AcHoO3 [Pnma], holmium vacancy migration, ion charge: 3, path: the easiest
functional: ML-r2SCAN on a learned potential's paths
migration energy barrier: 3.29 eV

C28H12F4I2N2 [P1]
functional: ML-HSE06
estimated band-gap energy: 3.02 eV

monolayer ZrS3 on Ru(0001)
functional: ML-r2SCAN+rVV10
unrelaxed work of adhesion: 2.99 J/m²

Sn4Pa2O9 [P1]
functional: ML-r2SCAN
hole effective mass m_p*: 1.63 m_e

Bi4Ba5As4 [C2/m]
functional: ML-r2SCAN
bulk modulus B: 31.1 GPa

ordered GeSe0.875Te0.125 [P-1], (001) slab
functional: ML-RPBE
adsorption energy of atomic hydrogen at the GGA-RPBE level: 0.94 eV

Y4O4S3 [Amm2]
functional: ML-r2SCAN+rVV10
estimated band-gap energy: 2.47 eV

FNi3Ga2 [P4mm]
functional: ML-r2SCAN+rVV10, quasi-harmonic to first order
mean linear thermal expansion coefficient at 300 K from r2SCAN: 14.9 10⁻⁶/K

GaSm2Ge [P42/mbc], (110) slab
functional: ML-r2SCAN
energy of hydrogen adsorption with the regularized-restored SCAN (r²SCAN) functional: -0.63 eV

RuNiW [P4/nmm]
functional: ML-r2SCAN
ħω_p: 4.20 eV

molybdenum in aluminum at 650 K
functional: ML-r2SCAN
free energy of grain boundary segregation: -0.34 eV

Ni4PbP2 [P42/mnm], (211) slab
functional: ML-r2SCAN
r2SCAN-calculated adsorption energy E_ads for CO: -1.66 eV